Estimated by a model fitted to DFT

HfO2 [Pca21], substitutional Zr on the Hf site in the first coordination shell of K at a site normally held by Hf by ML-predicted HSE06 -> fixed-charge binding energy (q = -3) 0.07 eV